amorphous Se56Ca36Sn8 oxide
functional: ML-r2SCAN+rVV10
remark: a learned potential made the glass
density: 4.07 g/cm³

strontium sulfate in Pnma, N<sub>O</sub>
functional: ML-r2SCAN with HSE06 band edges
remark: further charges may be stable
transition level above valence band (+1/0): 1.70 eV

Cr7FeSb4As6 in P2/m
functional: ML-DFT (r2SCAN)
formation energy: -0.23 eV/atom

amorphous La<sub>24</sub>Ta<sub>7.7</sub>Te<sub>2.6</sub>Al<sub>2.2</sub>O<sub>63.6</sub>
functional: ML-DFT (r2SCAN)
remark: a learned potential made the glass
static dielectric constant: 22.6

monoclinic ScAl<sub>3</sub>N<sub>4</sub>(010) [wurtzite (11-20)] on hexagonal ZnO(11-20)
functional: ML-r2SCAN+rVV10 with HSE06 band edges
valence offset (film less substrate): 0.26 eV

amorphous Si8Te79S13
functional: ML-r2SCAN with HSE06's shift
remark: a learned potential made the glass; this method failed a lab check
estimated Tauc gap: 0.61 eV

TlGaF<sub>6</sub> in R-3, (01-12) surface
functional: ML-DFT (r2SCAN)
ionization energy: 10.01 eV

CaPtS<sub>3</sub>(110) (Pm-3m) covered by tetragonal InGaP<sub>2</sub>(001) [zincblende (100)]
functional: ML-r2SCAN+rVV10
remark: this method failed a lab check
work of separation: 1.02 J/m²

Ra3V4O13 in C2/c
functional: ML-DFT (r2SCAN)
estimated band gap: 3.63 eV

MgScO2 in I41/amd, (116) surface
functional: ML-DFT (r2SCAN)
work function: 2.83 eV

InAl<sub>2</sub>CrSb<sub>2</sub> in Imm2
functional: ML-r2SCAN+rVV10
bulk modulus: 60 GPa

monoclinic Ta<sub>2</sub>O<sub>5</sub>(100) covered by hexagonal TiSe(10-10)
functional: ML-r2SCAN+rVV10 with HSE06 band edges
remark: this method failed a lab check
electron barrier: 0.37 eV

Ba<sub>3</sub>In<sub>2</sub>O<sub>6</sub> in I4/mmm, N<sub>O</sub>
functional: ML-hybrid DFT (HSE06)
remark: further charges may be stable
transition level above valence band (0/-1): 1.90 eV

amorphous Si<sub>22.2</sub>Al<sub>12.2</sub>Sr<sub>1.4</sub>O<sub>64.2</sub>
functional: ML-DFT (r2SCAN)
remark: a learned potential made the glass
formation energy: -2.99 eV/atom

Ba<sub>2</sub>Ca<sub>6</sub>Ir in Fm-3m
functional: ML-DFT (r2SCAN)
plasma frequency: 2.33 eV

Sn7Bi15NO32 in P21, (001) surface, from the bulk band edges
functional: ML-r2SCAN+rVV10
ionization energy: 4.40 eV

ZnPSe<sub>3</sub> (2L)
functional: ML-r2SCAN+rVV10
remark: this method failed a lab check
work of separation: 0.260 J/m²

YAgTe<sub>2</sub> in P2<sub>1</sub>2<sub>1</sub>2<sub>1</sub>, V<sub>Ag</sub>
functional: ML-r2SCAN with HSE06 band edges
remark: further charges may be stable
transition level above valence band (0/-1): 0.00 eV

Ba<sub>2</sub>MgAl<sub>2</sub> in C2/c
functional: ML-DFT (r2SCAN)
formation energy: -0.17 eV/atom

tantalum-tungsten-iron glass (42 at.% Ta, 31 at.% W and 27 at.% Fe)
functional: ML-DFT (r2SCAN)
remark: a learned potential made the glass
formation energy: 0.25 eV/atom

HgBeO<sub>2</sub> in Immm
functional: ML-DFT (r2SCAN)
mean electron effective mass: 0.50 m_e

BaCaF<sub>4</sub> in Cmc2<sub>1</sub>
functional: ML-DFT (r2SCAN)
electronic permittivity: 2.22

Nb<sub>3</sub>SiSe<sub>5</sub> in P321
functional: ML-DFT (r2SCAN)
formation energy: -0.88 eV/atom

Sc<sub>2</sub>Al<sub>5</sub>BN<sub>5</sub> in P-3m1
functional: ML-DFT (PBEsol)
bulk modulus: 182 GPa

In<sub>0.4375</sub>Ga<sub>0.5625</sub>As<sub>0.75</sub>P<sub>0.25</sub>/Zn<sub>0.25</sub>Cd<sub>0.3125</sub>Mg<sub>0.4375</sub>S<sub>0.75</sub>Se<sub>0.25</sub> heterojunction, (001) orientation, at the in-plane lattice constant of GaAs
functional: ML-HSE06+SOC
remark: this method failed a lab check
electron barrier from the first layer into the second: 0.26 eV

cuprite Cu<sub>2</sub>O(110) covered by hexagonal Co(10-10)
functional: ML-r2SCAN+rVV10 with HSE06 band edges
remark: this method failed a lab check
electron barrier: 0.94 eV

Y<sub>2</sub>CoAl<sub>3</sub> in P6<sub>3</sub>/mmc, (10-10) surface
functional: ML-DFT (r2SCAN)
work function: 3.09 eV

ZrGa2Si in Cmcm, (021) surface
functional: ML-DFT (r2SCAN)
work function: 4.31 eV

Fe<sub>3</sub>Si/BP(001) stack
functional: ML-DFT (r2SCAN)
interface energy: 2.33 J/m²

rhombohedral Sr<sub>3</sub>P<sub>2</sub>O<sub>8</sub>(0001) on monoclinic HgCdO<sub>2</sub>(11-1), coincidence cell 2
functional: ML-r2SCAN+rVV10 with HSE06 band edges
valence offset (film less substrate): -0.31 eV

amorphous Si62Sr23Al15 oxynitride with 32% N
functional: an ML model of a learned potential
density: 3.16 g/cm³

Zr8Al2Pb2N5 in P-3m1
functional: ML-DFT (r2SCAN)
estimated band gap: 0.00 eV